{"formula": "melt-quenched amorphous TaSrGeOx (Ta:Sr:Ge = 73:18:9)", "xc": "ML-r2SCAN+rVV10", "remark": "a learned potential made the glass", "material density [g cm⁻³]": 6.93}
{"formula": "amorphous In39Fe30Zr19Ga12 oxide", "xc": "ML-r2SCAN+rVV10", "remark": "a learned potential made the glass", "material density [g cm⁻³]": 5.96}
{"formula": "melt-quenched amorphous Ge–Sb–Te (18 at.% Ge, 32 at.% Sb and 50 at.% Te)", "xc": "ML-r2SCAN+rVV10", "remark": "a learned potential made the glass", "material density [g cm⁻³]": 5.78}
{"formula": "melt-quenched amorphous AlBSiOx (Al:B:Si = 52:35:13)", "xc": "ML-r2SCAN+rVV10", "remark": "a learned potential made the glass", "material density [g cm⁻³]": 2.57}